Rough figures, taken from calculations and perturbed at random.

Approximate HSE06 predicts the complex binding energy (isolated defects minus complex) for Be_Al⁻ + Hᵢ⁻ → (Be_Al-Hᵢ)²⁻ for Be_Al-Hᵢ in wurtzite aluminium nitride to be about -0.2 eV.
Within approximate HSE06 with spin–orbit coupling, the VBO (first layer relative to the second layer) for AlGaSb (31.25% Al)/InAsSb (43.75% Sb) on AlSb(001) (remark: a layer has next to no gap) comes to -0.04 eV.
With the approximate HSE06 with spin–orbit coupling functional, the CBO (second layer relative to the first layer) for In0.625Al0.375As/InP on InP(001) works out to about -0.35 eV.
We report the approximate HSE06 E_seg (relative to bulk InP) for aluminum sitting on gallium or indium sites where the In₀.₅Ga₀.₅As layer meets the underlying InP(001) (1.43 x 10^14 cm^-2) as 0.0 eV.
Using approximate HSE06, we find that the complex binding energy (isolated defects minus complex) for neutral defects for Ba_Hf-Sn_Hf in monoclinic hafnium(IV) oxide (P2₁/c, #14) (remark: the host may rearrange around Ba_Hf–Sn_Hf(0); the host may rearrange around Ba_Hf(0)) is about 0.36 eV.
At the approximate r²SCAN level, the E_seg (relative to bulk In₀.₂₅Ga₀.₇₅As) for Cu as an interstitial at the interface of In0.25Ga0.75As on GaAs(001) (1.56×10¹⁴ per cm²) is 0.1 eV.
The approximate r²SCAN number for the upper bound to the energy barrier for migration in three dimensions of As diffusing interstitially in 4H-carborundum (triply positive) is about 2.75 eV.
The approximate r2SCAN+rVV10 with HSE06 band edges functional places the VBO (film relative to the substrate) for tetragonal Ca₂ZnN₂ (110)/orthorhombic BiTaO₄ (110) at 1.78 eV.
Entry for Mg diffusing interstitially in 4H-carborundum (doubly positive): approximate HSE06 E_mig within the (0 0 1) plane = about 2.4 eV.
With approximate r2SCAN (VASP, relaxed, spin orbit: False), the energy change on segregation from the bulk for sample 2 of the Si/amorphous Zr₀.₅₀Si₀.₅₀ junction with Si replaced by Sn at site 2 of the film (neighbour shell of 5 Zr and 1 Si) is about 0.23 eV.
Estimated complex binding energy (isolated defects minus complex) for neutral defects for Al on Ge's site next to interstitial Li in diamond-cubic Ge (Fd-3m) (approximate HSE06): about 1.41 eV.
Density functional theory with approximate r²SCAN puts the segregation energy normalized by the number of defects for the P-doped Ir Σ5(310) GB (interstitial site 1) at about -2.12 eV.
Density functional theory with approximate r2SCAN+rVV10 with HSE06 band edges puts the n-type barrier height for the cubic LaCd (100)/orthorhombic AgCu₂PS₄ (010) contact (remark: this method failed a lab check: a barrier's change between two metals on one substrate) at about 1.70 eV.
In the case of HfMo₂ on an AlGaSb₂ (001) substrate (remark: this method failed its lab check), the n-type barrier height from approximate r2SCAN with HSE06 band edges is about 0.66 eV.
Our approximate r2SCAN+rVV10 with HSE06 band edges estimate of the VBO (bottom layer relative to the top layer) for GaSe on PbFI (remark: this method failed a lab check: barrier for holes) is -0.68 eV.
If approximate r2SCAN+rVV10 is used for monolayer GaSe on TaS2, the resulting rigid work of separation is 0.1 J/m^2.
Using approximate HSE06, we find that the complex binding energy (isolated defects minus complex) for neutral defects for Ca_Hf-S_O in monoclinic hafnium(IV) oxide (P2₁/c, #14) (remark: the host may rearrange around Ca_Hf(0)) is about 4.20 eV.
